Estimated by a model fitted to DFT

{"formula": "4H-SiC", "case": "Cl substituting for C next to substitutional Al on the Si site", "xc": "ML-HSE06", "remark": "shallow levels aren't counted", "+1/0 thermodynamic level (from VBM) [eV]": 2.52}
{"formula": "wurtzite AlN", "sg": "P63mc", "case": "complex of a S_N substitution and Ta replacing an Al atom", "xc": "estimated HSE06", "remark": "shallow levels aren't counted", "ε(+1/0) above the valence band maximum [eV]": 4.79}
{"formula": "germanium", "case": "Si-on-Ge substitution and one Zn atom in place of a host Ge atom on neighbouring sites", "xc": "ML-estimated HSE06", "binding energy (positive if they attract) (Fermi level at mid-gap) [eV]": -0.05}
{"formula": "wurtzite GaN", "sg": "P63mc", "case": "nearest-neighbor pair of a Ga interstitial and O replacing a N atom", "xc": "ML-HSE06", "remark": "shallow levels aren't counted", "+2/+1 charge-state transition energy above the VBM [eV]": 2.5}
{"formula": "hexagonal BN", "case": "tin atom occupying a boron site next to an extra, interstitial copper atom", "xc": "ML-HSE06", "remark": "shallow levels aren't counted", "ε(+2/+1) above the valence band maximum [eV]": 1.91}
{"formula": "NiSi2", "sg": "Fm-3m", "case": "Se_Si-V_Si pair, fluorite-type", "xc": "ML-r2SCAN", "migration barrier [eV]": 1.59}
{"formula": "hexagonal La2O3", "case": "Pd in interstitial configuration in charge state 0", "xc": "ML-estimated HSE06", "migration energy [eV]": 0.75}
{"formula": "silicon", "case": "Ge_Si substitutional defect next to the Cl_i defect", "xc": "ML-predicted HSE06", "remark": "shallow levels aren't counted", "transition level above valence band (+1/0) [eV]": 1.07}
{"formula": "rock-salt MgO", "case": "one K atom in place of a host Mg atom paired with a single Al atom replacing Mg at nearest-neighbour distance", "xc": "ML-predicted HSE06", "remark": "shallow levels aren't counted", "E(+2/+1) − E_VBM [eV]": 0.23}
{"formula": "2H-MoS2", "sg": "P63/mmc", "case": "B on Mo's site next to Si on Mo's site", "xc": "ML-predicted HSE06", "remark": "shallow levels aren't counted", "transition level for 0/-1 relative to the VBM [eV]": 0.21}
{"formula": "TiO2", "sg": "I41/amd", "case": "interstitial Pd atom [0], anatase", "xc": "ML-HSE06", "long-range migration barrier [eV]": 0.8}
{"formula": "SiGe, ordered as zinc blende (the real alloy is random)", "case": "one B atom in place of a host Si atom and an interstitial Cr atom side by side", "xc": "ML-estimated HSE06", "binding energy in the neutral charge state [eV]": 1.39}